We used a machine-learned model to estimate what the named method would give for every value below; these are not calculations or measurements. Some random noise has been added.

Applied to Ga occupying one Ge site at the NiB/Ge(110) interface (remark: an idealized interface), ML-estimated r2SCAN gives the segregation energy as -1.0 eV.
Using ML-estimated r2SCAN, we find that the segregation energy per atom (most stable interface position minus a position inside the semiconductor) for an interstitial Au atom at the plane of contact between CaSi and Si(110) (remark: an idealized interface) is -1.6 eV.
At the ML-estimated r2SCAN level, the dopant segregation energy (best interface site relative to the semiconductor interior, negative if the interface is preferred) for Be occupying one Ge site at the RhGe/Ge(001) interface (remark: an idealized interface) is -0.6 eV.
Method: ML-estimated r2SCAN; property: segregation energy; structure: In at a site normally held by Si in the interfacial region of amorphous Y0.8Al0.2O1.5/Si(001) (remark: an idealized interface; a learned potential made the glass); value: 0.1 eV.
For the segregation energy per dopant atom for one Ti atom in an interstitial position placed at the AuGa (relaxed from COD 9008926)-on-SiGe(001) interface (remark: an idealized interface), the ML-estimated r2SCAN value is about -1.6 eV.
The ML-estimated r2SCAN number for the segregation energy per atom (most stable interface position minus a position inside the semiconductor) of one Sb atom in place of a host Ge atom at an interface site in the Au (fcc)/Ge(001) stack (remark: an idealized interface) is -1.3 eV.
For the energy of segregation (dopant at the optimal interface site minus dopant in the semiconductor) of one Mo atom in an interstitial position placed at the La-on-Si(111) interface (remark: an idealized interface), ML-estimated r2SCAN yields -2.6 eV.
